Estimated by a model fitted to DFT

Formula  Theory  Remark  Ideal work of separation [J/m2]
Pm-3m YPd3(110) on Pna21 BiInO3(100)  ML-r²SCAN+rVV10  this method failed a lab check: work of separation  2.2
film of tetragonal TiAl(001) on fcc Ag(110)  ML-r²SCAN+rVV10  -  3.1
Pm-3m TbMg(100) on P-4m2 Si3Ge(210) [diamond structure (310)]  ML-r²SCAN+rVV10  this method failed a lab check: work of separation  3.1
AgMg(110) deposited on Hf-terminated SrHfO₃(010) (orthorhombic perovskite type)  ML-r²SCAN+rVV10  this method failed a lab check: a work of adhesion's change between two substrates  1.1
Ba(110) on NbN(110) (rock salt structure)  ML-r²SCAN+rVV10  this method has passed no lab check, and failed one on pairs that react  2.4
P-6m2 ZrTe(10-11) on Ima2 Ca2Al2O5(010)  ML-r²SCAN+rVV10  this method failed a lab check: work of separation  1.6
Al(111) deposited on TiSi-terminated Ti₅Si₃(10−11) (Mn5Si3 type)  ML-r²SCAN+rVV10  this method has passed no lab check, and failed one on pairs that react  2.5
CuZn(110) on VB(101) (CrB structure)  ML-r²SCAN+rVV10  this method has passed no lab check, and failed one on pairs that react  3.2